# Estimates from a network trained on simulations for real and hypothetical materials (not simulated directly)

| Crystal | Theory | Remark | Result |
|---|---|---|---|
| amorphous Sb36Se64 | ML-r2SCAN+D3 | a learned potential made the glass | predicted band gap excluding tail states 1.22 eV |
| amorphous Si0.51Al0.23B0.16Ca0.1O1.508N0.131 | ML-r2SCAN meta-GGA | a learned potential made the glass | εs 5.71 |
| LiBr(100) [Fm-3m] deposited on In2O3(100) [Ia-3] | ML-r2SCAN+rVV10 with HSE06 band edges | - | VBO (film − the substrate) 0.64 eV |
| Pnma BaCu2S2(100) on P21/m HfSe3(001) | ML-r2SCAN+rVV10 with HSE06 band edges | - | VBO (film − the substrate) 0.14 eV |